Formula; Symmetry; Case; Theory; Remark; Result
F-43m InSb(100) on top of P-31m CaSb2O6(11-20); -; -; ML-r2SCAN+rVV10 with HSE06 band edges; -; valence band offset ΔEv (positive if lower in CaSb2O6) 3.83 eV
TlPt2Se3; P-3m1; chlorine dopant on a selenium site (Cl(Se)); ML-r2SCAN with HSE06 band edges; further charges may be stable; E(+1/0) - E_VBM 0.53 eV
Ca5Mn3Nb4V2O23; Cmce; (130) surface; ML-DFT-r2SCAN; -; ionization potential (IP) 4.51 eV
CsTcF8; P4/nmm; cesium vacancy diffusion, ion charge: 1, path: the easiest; ML-HSE06 on a learned potential's paths; -; migration barrier Em 0.79 eV
RbB2Al9; P6/mmm; -; ML-DFT-r2SCAN; -; modulus of elasticity in shear 48.1 GPa
CdZn4O5; Pmn2_1; evaluated at temperature T = 300 K; ML-DFT-r2SCAN; -; isotopically pure lattice thermal conductivity 13.1 W/(m·K)
Pmn2_1 Te2SO7(010) on top of I-42d CuInSe2(101); -; -; ML-r2SCAN+rVV10 with HSE06 band edges; -; valence band offset ΔEv (positive if lower in CuInSe2) -3.86 eV
Al0.875Ga0.125As/Al0.1875Ga0.8125As interface, pseudomorphic on InP(001); -; -; ML-HSE06 + SOC; this method failed a lab check; valence band offset ΔEv (positive if lower in Al0.1875Ga0.8125As) -0.40 eV
Ni6AlAs; P4/mmm; (113) surface; ML-r2SCAN+rVV10; -; vacuum work function 4.80 eV
monolayer PtSe2 on Pd(110); -; -; ML-r2SCAN+rVV10 with HSE06 band edges; this method failed a lab check; n-SBH 1.10 eV
amorphous In52Ga30Sn18 oxide; -; -; ML-DFT-r2SCAN; a learned potential made the glass; low-frequency dielectric constant 14.7
Y2Ir3AuGe4; P-4m2; (114) surface; an ML model of the study of adsorption in HSE06+D4 (starting from r2SCAN's structures); -; adsorption energy of hydrogen from HSE06 with the D4 dispersion correction -0.72 eV
TaRu3C; Pm-3m; (111) surface; ML-r2SCAN+rVV10; -; vacuum work function 5.21 eV
C20H12FeN8Pt; P-1; -; ML-r2SCAN+rVV10; -; effective hole mass 5.9 m₀
WMo2O6; P321; -; ML-DFT-HSE06; -; estimated energy band gap 1.55 eV
InAs0.125P0.875/In0.625Al0.375As interface, pseudomorphic on InP(110); -; -; ML-HSE06 + SOC; this method failed a lab check; conduction band offset ΔEc (positive if lower in InAs0.125P0.875) 0.13 eV